# Machine-learning estimates for possibly hypothetical materials (not first-principles results)

1. Au(100)/RbCl(100) Schottky contact, coincidence cell 2: ML-r²SCAN+rVV10 with HSE06 band edges (remark: this method failed a lab check) Schottky barrier height for electrons 3.21 eV
2. Pt2Si(112)/Be2C(111) Schottky contact: ML-r²SCAN+rVV10 with HSE06 band edges (remark: this method failed a lab check) Schottky barrier height for electrons 1.47 eV